Approximate values from a learned model for possibly hypothetical materials (not simulated directly)

ZrZnN2 [No. 33], Zn vacancy migration, ion charge: 2, path: the easiest by ML-r2SCAN on a learned potential's paths → migration energy 1.18 eV
BaCu2F8 [I-4], Po on F's site by ML-HSE06 (remark: further charges may be stable) → (0/−) acceptor level above the valence band 3.43 eV
a-SiAlON (36.5 at.% Si, 5.5 at.% Al, 11.6 at.% O and 46.4 at.% N) by ML-r²SCAN (remark: a learned potential made the glass) → ε_s 8.1
amorphous Ta-Ti-Mo alloy (38 at.% Ti and 20 at.% Mo, balance Ta) by ML-r²SCAN (remark: a learned potential made the glass) → formation energy 0.15 eV atom⁻¹
Mg2GeO4 [Pm], neutral O vacancy, O-rich by ML-r2SCAN+U → formation energy E_f 4.27 eV
ZrGa2/diamond(110) stack by ML-r²SCAN → interface energy 3.75 J m-2
hexagonal Li3As(0001) contacted by bcc Na(110) by ML-r2SCAN+rVV10 with HSE06 band edges (remark: this method failed a lab check) → electron Schottky barrier -0.11 eV
Pt3Pd in contact with amorphous ZrO2, with 4.5 O/nm² at the interface by ML-r²SCAN (remark: a learned potential made the glass) → work of separation with slabs frozen at the interface geometry 2.15 J m-2